Estimates for ideal, clean interfaces

PdAs2 (110)/RuAl (110) interface
functional: ML-r²SCAN+rVV10
separation work: 2.85 J/m^2

NiGe (001)/InPO4 (011) interface
functional: ML-r²SCAN+rVV10
remark: this method failed a lab check: work of separation
separation work: 1.25 J/m^2